Estimates for ideal, clean interfaces

{"compound": "Fm-3m LiI(100) on F-43m TiCoSb(110)", "method": "ML-r²SCAN+rVV10", "work of separation per unit area [J m⁻²]": 0.6}
{"compound": "Fm-3m KBr(110) on Pbcn AlTaO4(010)", "method": "ML-r²SCAN+rVV10", "work of separation per unit area [J m⁻²]": 0.5}
{"compound": "P63/m Nb3Se4(10-10) on P4132 Mo3Al2C(110)", "method": "ML-r²SCAN+rVV10", "work of separation per unit area [J m⁻²]": 2.3}
{"compound": "P-421c Pd4S(001) on P4132 Ta3Al2C(100)", "method": "ML-r²SCAN+rVV10", "work of separation per unit area [J m⁻²]": 5.3}
{"compound": "Pm-3m VRh3(100) on Fd-3m LuRh2(100)", "method": "ML-r²SCAN+rVV10", "work of separation per unit area [J m⁻²]": 4.9}
{"compound": "film of CuZn(110) on rhenium diboride-type ReB2(11−20)", "method": "ML-r²SCAN+rVV10", "remark": "this method has passed no lab check, and failed one on pairs that react", "interface separation energy [J m⁻²]": 3.7}
{"compound": "P-3m1 ZrTe2(0001) on Pm-3n Cr3Si(111)", "method": "ML-r²SCAN+rVV10", "work of separation per unit area [J m⁻²]": 1.5}
{"compound": "P63/mmc V2AlC(0001) on I4/mmm Bi2O2Se(103)", "method": "ML-r²SCAN+rVV10", "remark": "this method failed a lab check: work of separation", "work of separation per unit area [J m⁻²]": 3.4}
{"compound": "P63/mmc Er(0001) on Pm-3m TmTl(111)", "method": "ML-r²SCAN+rVV10", "work of separation per unit area [J m⁻²]": 2.4}
{"compound": "Cmcm NbB(010) on Pmc21 ScAlN2(010) [wurtzite (10-10)]", "method": "ML-r²SCAN+rVV10", "remark": "this method failed a lab check: work of separation", "work of separation per unit area [J m⁻²]": 2.6}
{"compound": "Pnma PtSi(101) on I4/mmm Ba2PbO4(110)", "method": "ML-r²SCAN+rVV10", "remark": "this method failed a lab check: work of separation", "work of separation per unit area [J m⁻²]": 1.8}
{"compound": "Cmcm ScGe(001) on Fd-3m LuIr2(111)", "method": "ML-r²SCAN+rVV10", "work of separation per unit area [J m⁻²]": 3.5}
{"compound": "I4/m Zr5Te4(100) on Fm-3m PtSn2(111)", "method": "ML-r²SCAN+rVV10", "work of separation per unit area [J m⁻²]": 0.6}
{"compound": "P63/mmc Dy(0001) on Fm-3m LaSb(100)", "method": "ML-r²SCAN+rVV10", "work of separation per unit area [J m⁻²]": 1.6}
{"compound": "Cmcm Pd3S(111) on Fm-3m Au(111)", "method": "ML-r²SCAN+rVV10", "work of separation per unit area [J m⁻²]": 2.6}
{"compound": "Pm-3m LaB6(111) on F-43m InP(110)", "method": "ML-r²SCAN+rVV10", "remark": "this method failed a lab check: work of separation", "work of separation per unit area [J m⁻²]": 0.8}